According to ML-DFT-r2SCAN, the W3Pt–amorphous zirconia interface (remark: a learned potential made the glass; this method failed a lab check) has an effective work function of 4.19 eV.